{"compound": "ammonium dithiocarbamate", "space_group": "No. 9", "method": "ML-r2SCAN+rVV10", "Poisson's ratio σ": 0.31}
{"compound": "BiRb3Br6", "space_group": "No. 14", "method": "ML-r2SCAN shifted to the HSE06 gap + spin-orbit coupling", "Δn at 589 nm": 0.011}
{"compound": "ThPSe", "space_group": "No. 129", "method": "ML-r²SCAN", "net magnetization [μB/atom]": 0.00}
{"compound": "Y2Ti3Al9", "space_group": "Cmcm", "method": "ML-r²SCAN", "specific heat at constant volume at 298 K [kJ/(kg K)]": 0.55}
{"compound": "InZnPdNi", "space_group": "No. 216", "method": "ML-r²SCAN", "L*": 75}
{"compound": "Sn2GeI6", "space_group": "No. 43", "method": "ML-r2SCAN+rVV10 shifted to the HSE06 gap", "coefficient of direct absorption for 589 nm light [per μm]": 0}
{"compound": "PrMn12Al6", "space_group": "R-3m", "method": "ML-r²SCAN", "product of bulk resistivity and mean free path (ρ0λ) along the optimal axis [×10⁻¹⁶ Ω m²]": 27}
{"compound": "Sn3InPd4Y2", "space_group": "No. 115", "method": "ML-r²SCAN", "unscreened free-electron (Drude) plasma energy [eV]": 5.0}
{"compound": "BiZn2Pb8", "space_group": "No. 38", "method": "ML-r²SCAN", "interband imaginary permittivity ε″ at 5 eV": 3.1}
{"compound": "Ce3Sc9Bi3Te8As", "space_group": "Cmmm", "method": "ML-r2SCAN+rVV10", "imaginary part of the dielectric constant at a wavelength of 633 nm": 8}
{"compound": "AgTc(AsO4)2", "space_group": "P-1", "method": "ML-r2SCAN+U", "vibrational free energy at 298 K [meV/atom]": 39}
{"compound": "Mg12CrO10", "space_group": "No. 123", "method": "ML-r²SCAN", "unsigned degree of spin polarisation at EF [%]": 30}